Estimates for ideal, clean interfaces

We ran surrogate r2SCAN+rVV10 on Fm-3m PaAs(100) on F-43m AlSb(110) (remark: this method failed a lab check: work of separation) and found that its work of interfacial separation is 0.83 J/m2.
We ran surrogate r2SCAN+rVV10 on a film of Fm-3m CdF₂(111) on R-3m RbDyS₂(11-20) and found that its work of interfacial separation is 1.05 J/m2.
When a film of Cmcm NiB(110) on Fm-3m ScSb(100) is calculated with surrogate r2SCAN+rVV10, the work of interfacial separation is 2.21 J/m2.
We ran surrogate r2SCAN+rVV10 on a film of I4/mcm Zr₂Ni(110) on P6₃/mmc Os(0001) and found that its work of interfacial separation is 5.03 J/m2.
When the Ca-terminated CaTiO₃(010)–Na(110) interface is calculated with surrogate r2SCAN+rVV10 (remark: this method failed a lab check: a work of adhesion's change between two substrates), the work of separation (WoS) is 0.48 J/m2.
We ran surrogate r2SCAN+rVV10 on a film of Pnma LaRhO₃(001) on Fd-3m MgAl₂O₄(110) and found that its work of interfacial separation is 2.91 J/m2.
When a film of P6₃/mmc Ru₂B₃(10-10) on I4/mmm Pt₂Si(112) is calculated with surrogate r2SCAN+rVV10, the work of interfacial separation is 3.75 J/m2.
We ran surrogate r2SCAN+rVV10 on P21/c MoO2(10-1) on P-62m Pd2Ge(11-21) and found that its work of interfacial separation is 1.25 J/m2.
We ran surrogate r2SCAN+rVV10 on a film of P-3m1 HfS₂(0001) on P-3m1 SrMg₂Sb₂(0001) and found that its work of interfacial separation is 0.48 J/m2.
When P-6m2 NbN(10-10) on Pnma CaZrO3(010) is calculated with surrogate r2SCAN+rVV10 (remark: this method failed a lab check: work of separation), the work of interfacial separation is 1.62 J/m2.
We ran surrogate r2SCAN+rVV10 on P-3m1 PtSe2(0001) on R-3m Bi2GeTe4(0001) (remark: this method failed a lab check: work of separation) and found that its work of interfacial separation is 0.29 J/m2.
When a film of R-3m RbSmO₂(10-14) on F-43m ZnTe(110) is calculated with surrogate r2SCAN+rVV10, the work of interfacial separation is 0.47 J/m2.
We ran surrogate r2SCAN+rVV10 on a film of Im-3m Cs(100) on Pm-3m CsPbBr₃(100) (remark: this method failed a lab check: work of separation) and found that its work of interfacial separation is 0.62 J/m2.
When a film of P-62m Pd₂Si(10-10) on Cmcm CaSO₄(001) is calculated with surrogate r2SCAN+rVV10 (remark: this method failed a lab check: work of separation), the work of interfacial separation is 0.41 J/m2.
We ran surrogate r2SCAN+rVV10 on a film of Pnma NiSi(011) on P-3m1 BaMg₂Bi₂(10-11) (remark: this method failed a lab check: work of separation) and found that its work of interfacial separation is 1.14 J/m2.
When the WO₂(100)–Ba(110) interface is calculated with surrogate r2SCAN+rVV10 (remark: this method has passed no lab check, and failed one on pairs that react), the work of separation (WoS) is 1.63 J/m2.
We ran surrogate r2SCAN+rVV10 on a film of Cmcm HfTe₅(010) on P2₁/c Bi₂O₃(010) (remark: this method failed a lab check: work of separation) and found that its work of interfacial separation is 0.19 J/m2.
We ran surrogate r2SCAN+rVV10 on a film of Pmn2₁ WTe₂(001) on P4₂/nmc HfO₂(101) (remark: this method failed a lab check: work of separation) and found that its work of interfacial separation is 0.45 J/m2.
We ran surrogate r2SCAN+rVV10 on Fd-3m NdPt2(110) on R-3c LaAlO3(10-14) (remark: this method failed a lab check: work of separation) and found that its work of interfacial separation is 2.14 J/m2.
When a film of I4₁/amd BaCu₂O₂(001) on Pnma SrZrO₃(010) is calculated with surrogate r2SCAN+rVV10, the work of interfacial separation is 2.41 J/m2.
We ran surrogate r2SCAN+rVV10 on a film of Fm-3m LaH₂(110) on F-43m GaAs(110) (remark: this method failed a lab check: work of separation) and found that its work of interfacial separation is 1.82 J/m2.
We ran surrogate r2SCAN+rVV10 on a film of Fm-3m HoS(100) on Fm-3m Cu(111) and found that its work of interfacial separation is 1.73 J/m2.
We ran surrogate r2SCAN+rVV10 on I4/m Zr5Te4(110) on P63mc AlN(10-10) (remark: this method failed a lab check: work of separation) and found that its work of interfacial separation is 1.06 J/m2.
When a film of P-3m1 Sm₂O₂S(0001) on P6₃/mmc MgMoN₂(10-10) is calculated with surrogate r2SCAN+rVV10, the work of interfacial separation is 1.22 J/m2.